Machine-learning estimates, not calculations

CaAgP(10-10) with a TiB2(0001) overlayer / surrogate r2SCAN+rVV10 (remark: this method failed a lab check: work of separation) / ideal work of separation: 3.56 J/m²
Ca2Si(001) with an AlF3(01-12) overlayer / surrogate r2SCAN+rVV10 / ideal work of separation: 0.81 J/m²
Fm-3m BaF2(111) on Fm-3m CdF2(110) / surrogate r2SCAN+rVV10 / ideal work of separation: 0.89 J/m²
La(001) on ZrO2(110) (polar orthorhombic hafnia structure) / surrogate r2SCAN+rVV10 (remark: this method failed a lab check: a work of adhesion's change between two substrates) / ideal work of separation: 1.79 J/m²
Ru(0001) on B-terminated AlB2(0001) / surrogate r2SCAN+rVV10 (remark: this method has passed no lab check, and failed one on pairs that react) / ideal work of separation: 4.25 J/m²
Tm2O2S(0001) with a SrMg(111) overlayer / surrogate r2SCAN+rVV10 (remark: this method failed a lab check: work of separation) / ideal work of separation: 1.55 J/m²
Sr3SnO(100) with a ZrB2(0001) overlayer / surrogate r2SCAN+rVV10 / ideal work of separation: 2.27 J/m²
Ag2SO4(011) with an Al(110) overlayer / surrogate r2SCAN+rVV10 (remark: this method failed a lab check: work of separation) / ideal work of separation: 1.81 J/m²
ScPd3(100) with an α-W(100) overlayer / surrogate r2SCAN+rVV10 / ideal work of separation: 4.39 J/m²
Ce(111) on C-terminated Ti3AlC(111) / surrogate r2SCAN+rVV10 (remark: this method has passed no lab check, and failed one on pairs that react) / ideal work of separation: 3.49 J/m²
Xe(100) with a CsAu(110) overlayer / surrogate r2SCAN+rVV10 / ideal work of separation: 0.2 J/m²
KBr(110) with a Ru2Si(010) overlayer / surrogate r2SCAN+rVV10 (remark: this method failed a lab check: work of separation) / ideal work of separation: 0.59 J/m²
YbPd(111) with a ZrAl3(001) overlayer / surrogate r2SCAN+rVV10 / ideal work of separation: 3.39 J/m²
VB2(10-12) with a LaS(100) overlayer / surrogate r2SCAN+rVV10 / ideal work of separation: 2.25 J/m²
CuPd(110) on MoN(0001) / surrogate r2SCAN+rVV10 (remark: this method has passed no lab check, and failed one on pairs that react) / ideal work of separation: 2.64 J/m²
CsCl(110) with a LaB6(111) overlayer / surrogate r2SCAN+rVV10 (remark: this method failed a lab check: work of separation) / ideal work of separation: 0.4 J/m²
MgCN2(01-12) with a Pd2Si(10-10) overlayer / surrogate r2SCAN+rVV10 (remark: this method failed a lab check: work of separation) / ideal work of separation: 0.61 J/m²
Bi4O7(010) with a PtTe(0001) overlayer / surrogate r2SCAN+rVV10 (remark: this method failed a lab check: work of separation) / ideal work of separation: 0.33 J/m²
MoO3(100) with a Ni2Ge(100) overlayer / surrogate r2SCAN+rVV10 (remark: this method failed a lab check: work of separation) / ideal work of separation: 1.22 J/m²
LaPb3(100) with a NbSi2(10-10) overlayer / surrogate r2SCAN+rVV10 / ideal work of separation: 2.08 J/m²
Sc2O2S(0001) with a SrSi6N8(010) overlayer / surrogate r2SCAN+rVV10 / ideal work of separation: 2.14 J/m²
Y(0001) on CeO2(110) (fluorite structure) / surrogate r2SCAN+rVV10 (remark: this method failed a lab check: a work of adhesion's change between two substrates) / ideal work of separation: 3.43 J/m²
Pm-3m CoAl(110) on I4/mmm Bi2O2Se(103) / surrogate r2SCAN+rVV10 (remark: this method failed a lab check: work of separation) / ideal work of separation: 1.55 J/m²
R-3m RbYS2(11-20) on R-3m KDyS2(0001) / surrogate r2SCAN+rVV10 / ideal work of separation: 0.41 J/m²
CaBr2(110) with a NbIr(101) overlayer / surrogate r2SCAN+rVV10 (remark: this method failed a lab check: work of separation) / ideal work of separation: 0.75 J/m²
Cd(0001) on VB(101) (CrB structure) / surrogate r2SCAN+rVV10 (remark: this method has passed no lab check, and failed one on pairs that react) / ideal work of separation: 1.94 J/m²
Be(0001) on Mo2C(110) / surrogate r2SCAN+rVV10 (remark: this method has passed no lab check, and failed one on pairs that react) / ideal work of separation: 3.89 J/m²
GaF3(01-12) with a FeRh(110) overlayer / surrogate r2SCAN+rVV10 (remark: this method failed a lab check: work of separation) / ideal work of separation: 0.85 J/m²
P6/mmm TaB2(10-11) on Pnma SnSe(100) / surrogate r2SCAN+rVV10 (remark: this method failed a lab check: work of separation) / ideal work of separation: 0.84 J/m²
Fe3Al2Si4(001) with an Al(100) overlayer / surrogate r2SCAN+rVV10 / ideal work of separation: 2.95 J/m²
V3Sn(111) with a TaSe3(10-1) overlayer / surrogate r2SCAN+rVV10 / ideal work of separation: 2.29 J/m²
Ti3InN(100) with a Pt2Ge3(100) overlayer / surrogate r2SCAN+rVV10 / ideal work of separation: 3.35 J/m²